Surrogate-model predictions

With estimated r2SCAN+rVV10, we obtain for orthorhombic FeSe$_{2}$(101)/zircon-type TaBO$_{4}$(110) a work of separation of 0.3 J/m². With estimated r2SCAN+rVV10, we obtain for Pb(111) on Li$_{2}$CO$_{3}$(001) (remark: this method failed a lab check: a work of adhesion's change between two substrates) a work of separation of 0.3 J/m². With estimated r2SCAN+rVV10, we obtain for tetragonal Ba$_{2}$Nb$_{5}$O$_{9}$(001)/hexagonal CrSi$_{2}$(10$\bar{1}$0) (remark: this method failed a lab check: work of separation) a work of separation of 2 J/m². With estimated r2SCAN+rVV10, we obtain for cubic LuS(100)/cubic Laves phase HfMo$_{2}$(100) a work of separation of 2.9 J/m². Calculations on defect chalcopyrite ZnIn$_{2}$Se$_{4}$(100)/tetragonal BaMoO$_{4}$(001) with estimated r2SCAN+rVV10 yield a work of separation of 0.2 J/m². With estimated r2SCAN+rVV10, we obtain for I-42m V3S(110) on I-43d Cu15Si4(100) a work of separation of 2.7 J/m². With estimated r2SCAN+rVV10, we obtain for Ca(001) on YAlO3(001) (orthorhombic perovskite structure) (remark: this method failed a lab check: a work of adhesion's change between two substrates) a work of separation of 1.2 J/m². With estimated r2SCAN+rVV10, we obtain for tetragonal CuGaS$_{2}$(110)/cubic KHgF$_{3}$(110) a work of separation of 1.2 J/m².